ML-r²SCAN with HSE06's shift predicts that La24.1Ta11.3O64.5 glass (remark: a learned potential made the glass; this method failed a lab check) has a predicted Tauc gap of 5.13 eV.
ML-r²SCAN with HSE06's shift gives Zr21.7Hf8.6P2.6O67.1 glass (remark: a learned potential made the glass; this method failed a lab check) a predicted Tauc gap of 5.18 eV.
ML-r²SCAN with HSE06's shift gives zirconium-niobium-antimony-sulfur glass (67 at.% Zr, 14 at.% Nb, 5 at.% Sb and 14 at.% S) (remark: a learned potential made the glass; this method failed a lab check) a predicted Tauc gap of 2.76 eV.
ML-r²SCAN with HSE06's shift gives Ti22.1Zr5.9Ta4.6O67.4 glass (remark: a learned potential made the glass; this method failed a lab check) a predicted Tauc gap of 4.13 eV.
ML-r²SCAN with HSE06's shift predicts that Al13.5Hf11.4Zr10.7O64.4 glass (remark: a learned potential made the glass; this method failed a lab check) has a predicted Tauc gap of 5.41 eV.
ML-r²SCAN with HSE06's shift predicts that magnesium-tellurium-sulfur glass (19 at.% Mg, 60 at.% Te and 21 at.% S) (remark: a learned potential made the glass; this method failed a lab check) has a predicted Tauc gap of 0.86 eV.
ML-r²SCAN with HSE06's shift predicts that Ga35.5Ca12.5O24.4N27.6 glass (remark: a learned potential made the glass; this method failed a lab check) has a predicted Tauc gap of 2.84 eV.
ML-r²SCAN with HSE06's shift gives amorphous Pb63Bi16Mo12Nb9 oxide (remark: a learned potential made the glass; this method failed a lab check) a predicted Tauc gap of 3.05 eV.
ML-r²SCAN with HSE06's shift predicts that Al35.6Mg15.2O10.3N38.9 glass (remark: a learned potential made the glass; this method failed a lab check) has a predicted Tauc gap of 3.61 eV.
ML-r²SCAN with HSE06's shift gives zinc-arsenic-antimony-selenium glass (34 at.% Zn, 9 at.% As, 28 at.% Sb and 29 at.% Se) (remark: a learned potential made the glass; this method failed a lab check) a predicted Tauc gap of 0.92 eV.
ML-r²SCAN with HSE06's shift gives Ge24.2Si7.4Al2O66.3 glass (remark: a learned potential made the glass; this method failed a lab check) a predicted Tauc gap of 5.12 eV.
ML-r²SCAN with HSE06's shift gives Si20.8Al15.1O64.2 glass (remark: a learned potential made the glass; this method failed a lab check) a predicted Tauc gap of 6.40 eV.
ML-r²SCAN with HSE06's shift predicts that amorphous Si67Al33 oxynitride with 27% N (remark: a learned potential made the glass; this method failed a lab check) has a predicted Tauc gap of 5.63 eV.
ML-r²SCAN with HSE06's shift predicts that glassy magnesium-tantalum-arsenic-antimony (64 at.% Mg, 3 at.% Ta, 14 at.% As and 19 at.% Sb) (remark: a learned potential made the glass; this method failed a lab check) has a predicted Tauc gap of 1.78 eV.
ML-r²SCAN with HSE06's shift predicts that amorphous Ga28Ge24Te48 (remark: a learned potential made the glass; this method failed a lab check) has a predicted Tauc gap of 0.72 eV.
ML-r²SCAN with HSE06's shift gives amorphous Sn38La35Al27 oxide (remark: a learned potential made the glass; this method failed a lab check) a predicted Tauc gap of 3.94 eV.
ML-r²SCAN with HSE06's shift gives La15.3Al12.4P8.8O63.5 glass (remark: a learned potential made the glass; this method failed a lab check) a predicted Tauc gap of 6.27 eV.
ML-r²SCAN with HSE06's shift predicts that Y22.9Mg18.1Si2.2O56.8 glass (remark: a learned potential made the glass; this method failed a lab check) has a predicted Tauc gap of 5.10 eV.
ML-r²SCAN with HSE06's shift gives amorphous Sb65Ag35 (remark: a learned potential made the glass; this method failed a lab check) a predicted Tauc gap of 0.37 eV.
ML-r²SCAN with HSE06's shift predicts that germanium-tellurium-selenium glass (15 at.% Ge, 54 at.% Te and 31 at.% Se) (remark: a learned potential made the glass; this method failed a lab check) has a predicted Tauc gap of 0.83 eV.
ML-r²SCAN with HSE06's shift gives zirconium-germanium-arsenic glass (35 at.% Zr, 13 at.% Ge and 52 at.% As) (remark: a learned potential made the glass; this method failed a lab check) a predicted Tauc gap of 2.04 eV.
ML-r²SCAN with HSE06's shift gives Mg15.5Si8.3W7.6Sn4.7O64 glass (remark: a learned potential made the glass; this method failed a lab check) a predicted Tauc gap of 4.47 eV.
ML-r²SCAN with HSE06's shift gives Hf26.4Y8.3O65.3 glass (remark: a learned potential made the glass; this method failed a lab check) a predicted Tauc gap of 5.49 eV.
ML-r²SCAN with HSE06's shift predicts that amorphous Al93Zr7 oxynitride with 41% N (remark: a learned potential made the glass; this method failed a lab check) has a predicted Tauc gap of 4.16 eV.
ML-r²SCAN with HSE06's shift gives amorphous Sb68Te10S17Se5 (remark: a learned potential made the glass; this method failed a lab check) a predicted Tauc gap of 0.37 eV.
ML-r²SCAN with HSE06's shift predicts that amorphous La38Mn36Hf19Ta7 oxide (remark: a learned potential made the glass; this method failed a lab check) has a predicted Tauc gap of 3.97 eV.
ML-r²SCAN with HSE06's shift predicts that Zn37Ge8.7O54.3 glass (remark: a learned potential made the glass; this method failed a lab check) has a predicted Tauc gap of 2.57 eV.
ML-r²SCAN with HSE06's shift gives amorphous Ge28In18S54 (remark: a learned potential made the glass; this method failed a lab check) a predicted Tauc gap of 1.13 eV.
ML-r²SCAN with HSE06's shift gives titanium-arsenic-selenium glass (10 at.% Ti, 39 at.% As and 51 at.% Se) (remark: a learned potential made the glass; this method failed a lab check) a predicted Tauc gap of 1.41 eV.
ML-r²SCAN with HSE06's shift predicts that germanium-antimony-tellurium-sulfur glass (32 at.% Ge, 4 at.% Sb, 22 at.% Te and 42 at.% S) (remark: a learned potential made the glass; this method failed a lab check) has a predicted Tauc gap of 1.08 eV.
ML-r²SCAN with HSE06's shift gives lanthanum-tellurium-sulfur glass (24 at.% La, 11 at.% Te and 65 at.% S) (remark: a learned potential made the glass; this method failed a lab check) a predicted Tauc gap of 1.91 eV.
ML-r²SCAN with HSE06's shift gives germanium-silicon-phosphorus-selenium glass (17 at.% Ge, 23 at.% Si, 33 at.% P and 27 at.% Se) (remark: a learned potential made the glass; this method failed a lab check) a predicted Tauc gap of 1.21 eV.